Estimates for ideal, clean interfaces

| Formula | Functional | Remark | Work of separation per unit area [J m⁻²] |
|---|---|---|---|
| cubic TiW(111) [bcc (111)]/tetragonal CaGeN$_2$(001) stack | ML-predicted r2SCAN+rVV10 | this method failed a lab check: work of separation | 4.2 |